| formula | space group | functional | result |
|---|---|---|---|
| monoclinic Dy2PdGa3 | Cm, No. 8 | ML-r2SCAN meta-GGA | SOC-corrected cohesive energy 4.26 eV per atom |
| cubic Ag3NbSe4 | P-43m, No. 215 | ML-r²SCAN+rVV10 and r²SCAN | maximum thickness-shear-mode (TSM) coupling coefficient k² 1.7 % |
| tetragonal CrRhEuO6 | P4_2nm, No. 102 | ML-r²SCAN+U | estimated E_gap with SO coupling 0.00 eV |
| trigonal La5YZn9Sb3Rh2 | P3m1, No. 156 | ML-r2SCAN meta-GGA | elastic constant C13 47 GPa |